Estimated by a model fitted to DFT

HfZrO4 in Pc, Ta on Hf's site next to Ti on Hf's site, an ordered alloy by surrogate HSE (remark: shallow levels aren't counted) → Ec − ε(-/2-) 0.46 eV